Estimated by a model fitted to DFT

ML-predicted r2SCAN+rVV10 run on Hf(0001) deposited on B-terminated W2B(001) (CuAl2 structure) (remark: this method has passed no lab check, and failed one on pairs that react) finished: work of separation = 4.9 J/m²
ML-predicted r2SCAN+rVV10 run on Pt2Te3(0001) [R-3m] grown on C(0001) [P63/mmc] finished: work of separation = 0.3 J/m²